All results below come from a machine-learned surrogate that estimates what the named method would give; none is a calculation or measurement. Some random noise has been added.

For the interface between Co(0001) and Sr-ended SrHfO3(101) (orthorhombic perovskite structure) containing 12.1 Ti atoms per square nanometre (remark: not checked against measurements), we find the ML-r2SCAN relaxed work of adhesion to be about 0.94 J/m2.
With ML-r2SCAN, the interfacial work of separation for Ag(111)/matlockite-type LaOBr(001) with Cl at an areal density of 12.2 nm^-2 between film and substrate (remark: not checked against measurements) is 0.05 J/m2.
According to ML-r2SCAN, the segregation energy per dopant atom for the amorphous Si0.7Ge0.3O2/Si(001) heterointerface hosting one Ni atom in an interstitial position (remark: an idealized interface; a learned potential made the glass) equals about -0.59 eV.
ML-r2SCAN | an overlayer of Au(111) on Pd-ended delafossite-type PdCoO2(0001) with a sheet density of 8.3e14 N atoms per cm² at the buried interface (remark: not checked against measurements) | relaxed work of separation (cost per unit area of detaching the film, with the impurity on the more favourable face) | 0.7 J/m²
Entry for a single Cu interstitial paired with the As-on-B substitution at nearest-neighbour distance in BN (P63/mmc): ML-HSE06 defect binding energy (pair and separate parts all uncharged, positive means bound) = 2.5 eV.
Result for Fe at an interstitial site captured by the Ge vacancy in SiGe (F-43m), ML-HSE06 level, binding energy (separated minus paired, all defects neutral): 3.1 eV.
For the neutral-state binding energy of P on the C sublattice with the W-on-Si substitution as its nearest neighbour in 3C-SiC, ML-HSE06 yields 1.7 eV.
The ML-r2SCAN number for the segregation energy (best interface site versus semiconductor bulk, negative values favour pile-up) of the amorphous La2O3/Si(001) interface with Sn occupying one Si site (remark: an idealized interface; a learned potential made the glass) is 0.2 eV.
Evaluating the segregation energy (negative when the best interface site is more stable than a site inside the semiconductor) for a single B interstitial at the buried interface of Hf5Ge3 (Mn5Si3 type)-covered Si(110) (remark: an idealized interface) with ML-r2SCAN gives about -3.9 eV.
With exchange and correlation described by ML-r2SCAN, the best-site segregation energy for Pd at an interstitial site at the plane of contact between Gd3Si5 and Si(110) (remark: an idealized interface) is about -2.6 eV.
